Estimates for ideal, clean interfaces

Os(0001) on Sn-ended Ti2SnC(0001) (211 MAX structure)
functional: ML-estimated r²SCAN+rVV10
remark: this method has passed no lab check, and failed one on pairs that react
reversible work per unit area to separate the interface into two free surfaces: 3.67 J/m²